Surrogate-model predictions

crystal	space group	system	theory	remark	result
corundum (Al$_{2}$O$_{3}$)	-	V$_{\mathrm{O}}$-Cr$_{\mathrm{i}}$	ML-HSE	shallow levels aren't counted	(+2/+1) thermodynamic transition level above the valence band edge 3.7 eV
wurtzite AlN	P6$_{3}$mc, No. 186	Li$_{\mathrm{i}}$-Mn$_{\mathrm{i}}$	estimated HSE	shallow levels aren't counted	(+3/+2) thermodynamic transition level above the valence band edge 1.45 eV
zinc-blende SiGe	F-43m	F on Si's site next to P on Si's site, an ordered alloy	ML-estimated HSE	shallow levels aren't counted	(+2/+1) thermodynamic transition level above the valence band edge 0.43 eV
ZB GaAs	-	As$_{\mathrm{Ga}}$-Na$_{\mathrm{i}}$	ML-predicted HSE	shallow levels aren't counted	(+2/+1) thermodynamic transition level above the valence band edge 0.26 eV
HfO2	Pca21	C on O's site next to interstitial Fe	ML-estimated HSE	shallow levels aren't counted	(+8/+6) thermodynamic transition level above the valence band edge 1.79 eV
4H-SiC	-	Se$_{\mathrm{Si}}$-O$_{\mathrm{i}}$	surrogate HSE	shallow levels aren't counted	(+2/0) thermodynamic transition level above the valence band edge 1.31 eV
wurtzite BeO	-	C$_{\mathrm{Be}}$-F$_{\mathrm{i}}$	ML-estimated HSE	shallow levels aren't counted	(+1/-1) thermodynamic transition level above the valence band edge 5.84 eV
wurtzite GaN	-	Hf$_{\mathrm{Ga}}$-Hf$_{\mathrm{Ga}}$	ML-estimated HSE	shallow levels aren't counted	(+2/+1) thermodynamic transition level above the valence band edge 2.99 eV
monoclinic ZrO2	P21/c	F on O's site next to P on O's site	estimated HSE	shallow levels aren't counted	(+2/0) thermodynamic transition level above the valence band edge 2.34 eV
zinc-blende GaSb	F-43m	Mn on Ga's site next to O on Sb's site	ML-predicted HSE	shallow levels aren't counted	(-1/-2) thermodynamic transition level above the valence band edge 0.73 eV
diamond cubic Si	Fd$\bar{3}$m, No. 227	Bi$_{\mathrm{Si}}$-Li$_{\mathrm{i}}$	ML-estimated HSE	shallow levels aren't counted	(+2/+1) thermodynamic transition level above the valence band edge 0.78 eV
α-quartz SiO2	P3221	P on Si's site next to interstitial C	surrogate HSE	shallow levels aren't counted	(+2/+1) thermodynamic transition level above the valence band edge 1.87 eV